Learned estimates of DFT results for possibly hypothetical materials (not first-principles results)

Ba3CuC2O8 (C2/m, #12)
functional: ML-DFT-r2SCAN
estimated least direct gap: 1.55 eV

UVB4 (Pbam, #55)
functional: ML-DFT-r2SCAN
elastic constant (C44): 222.2 GPa